{"compound": "Mn4Rh3", "space_group": "P63mc", "method": "ML-DFT-r2SCAN", "reflectivity for light of wavelength 633 nm [%]": 60.0}
{"compound": "Y3Pt2Pd3", "space_group": "Cmcm", "method": "ML-DFT-r2SCAN", "reflectivity for light of wavelength 633 nm [%]": 50.1}
{"compound": "SrNiAgSi2", "space_group": "I-4m2", "method": "ML-DFT-r2SCAN", "reflectivity for light of wavelength 633 nm [%]": 41.0}
{"compound": "Cu3Si4", "space_group": "R-3m", "method": "ML-DFT-r2SCAN", "reflectivity for light of wavelength 633 nm [%]": 64.5}
{"compound": "hexagonal perovskite Ba3MgIr2O9", "method": "ML-DFT-r2SCAN", "reflectivity for light of wavelength 633 nm [%]": 15.9}
{"compound": "Ra5N3", "space_group": "R-3m", "method": "ML-r2SCAN+rVV10", "reflectivity for light of wavelength 633 nm [%]": 25.4}
{"compound": "Y2CoMg", "space_group": "Imm2", "method": "ML-DFT-r2SCAN", "reflectivity for light of wavelength 633 nm [%]": 51.7}
{"compound": "La3Cu2Zn4", "space_group": "C2/m", "method": "ML-DFT-r2SCAN", "reflectivity for light of wavelength 633 nm [%]": 71.0}
{"compound": "SrInBi3", "space_group": "P2_1/m", "method": "ML-r2SCAN+rVV10", "reflectivity for light of wavelength 633 nm [%]": 59.4}
{"compound": "LaSr6Ca", "space_group": "C2/m", "method": "ML-DFT-r2SCAN", "reflectivity for light of wavelength 633 nm [%]": 67.1}
{"compound": "Sr4InN", "space_group": "Cmcm", "method": "ML-DFT-r2SCAN", "reflectivity for light of wavelength 633 nm [%]": 36.4}
{"compound": "In3Zn", "space_group": "Imm2", "method": "ML-DFT-r2SCAN", "reflectivity for light of wavelength 633 nm [%]": 88.0}